Estimated by a model fitted to DFT

[ML-predicted r2SCAN] Al2O3, Ag atom at an interstitial site in charge state +2, θ-phase: migration barrier = 0.47 eV
[ML-estimated r2SCAN] GaAs, Cr_i^0, zinc-blende: migration barrier = 0.57 eV
[estimated r2SCAN] LiTaO3 (R3c), +1 state of the Co interstitial, rhombohedral: kinetic barrier to long-range diffusion = 1.42 eV
[ML-predicted HSE06] bixbyite Sc2O3, interstitial Br atom in the -1 charge state: migration energy = 1.63 eV
[ML-predicted HSE06] garnet Y3Al5O12, Br_i [+1]: migration barrier = 1.14 eV
[surrogate r2SCAN] SiGe, ordered as zinc blende (the real alloy is random), Sn interstitial in charge state +1: diffusion barrier = 1.37 eV
[ML-estimated r2SCAN] HfO2 (P21/c), migration of interstitial W, monoclinic, charge +6: migration barrier = 2.4 eV
[ML-predicted r2SCAN] AlAs (F-43m), vacancy-assisted N on As sites (with V_As), q = +3, zinc-blende: rate-limiting migration barrier = 2.11 eV
[estimated r2SCAN] GeO2, Fe_i^0, α-quartz: kinetic barrier to long-range diffusion = 0.4 eV
[ML-predicted r2SCAN] rhombohedral LaAlO3, diffusing Sb interstitials carrying total charge +5: long-range migration barrier = 2.88 eV
[ML-r2SCAN] rutile TiO2, +1 state of P interstitial: migration energy = 0.94 eV
[estimated r2SCAN] SnO2 (P42/mnm), K interstitial in charge state +1, rutile: kinetic barrier to long-range diffusion = 0.43 eV
[estimated HSE06] GaN (P63mc), interstitial bromine diffusion, wurtzite, charge +3: migration energy = 1.54 eV
[surrogate r2SCAN] AlN (P63mc), 0 state of Se_N–V_N pair, wurtzite: migration enthalpy = 5.26 eV
[ML-predicted HSE06] 3C-SiC, N(C) diffusing via V(C) [0]: migration barrier = 3.87 eV
[ML-predicted r2SCAN] germanium, Te on the Ge site paired with a Ge vacancy, q = 0: rate-limiting migration barrier = 1.23 eV
[surrogate r2SCAN] NiSi2 (Fm-3m), Ag migration by the vacancy mechanism, fluorite-type, on Si's site, paired with a vacancy of Si: activation energy for migration = 1.9 eV
[ML-predicted HSE06] InP, W_i in the +3 charge state, zinc-blende: long-range migration barrier = 1.8 eV
[surrogate HSE06] MgO (Fm-3m), migration of interstitial N, rock-salt, charge +3: hopping barrier for long-range diffusion = 1.36 eV
[ML-predicted r2SCAN] Au, He on interstitial sites, fcc: migration barrier = 0.19 eV
[estimated r2SCAN] Hf0.5Zr0.5O2 in hafnia's polar orthorhombic form, with Hf and Zr in alternate (001) planes, Cr_int in charge state 0: kinetic barrier to long-range diffusion = 2.09 eV
[surrogate r2SCAN] ZnTe (F-43m), Se substituting Te and migrating via a Te vacancy carrying total charge +2, zinc-blende: migration barrier = 1.54 eV
[ML-HSE06] monoclinic ZrO2, Se_O–V_O complex [+2]: activation energy for migration = 2.54 eV